Q: What does ML-r2SCAN+rVV10 with HSE06 band edges give for AlInP2 (100) (P-4m2) [zincblende (110)] on top of AgI (110) (F-43m)?
A: The valence band step from the substrate to the film is 0.33 eV.

Q: What does ML-r2SCAN+rVV10 with HSE06 band edges give for BaTe (100) (Fm-3m) on top of InGaO3 (0001) (P6_3/mmc), coincidence cell 2?
A: The valence band step from the substrate to the film is 2.85 eV.

Task: estimate the ML-r2SCAN+rVV10 with HSE06 band edges result for CuAlO2 (01-12) (R-3m) with a TiC (100) (Fm-3m) overlayer (remark: this method failed a lab check).
Answer: Schottky barrier height for electrons 1.96 eV

Task: estimate the ML-r2SCAN+rVV10 result for Ge13 H12 N4 O16 W3 in #2.
Answer: bulk modulus K 29.0 GPa